{"formula": "CaMgF4 (calcium magnesium fluoride)", "sg": "Cmc2_1", "case": "F interstitial (F_i)", "xc": "ML-HSE06", "remark": "further charges may be stable", "(0/−1) defect level above the top of the valence band [eV]": 2.18}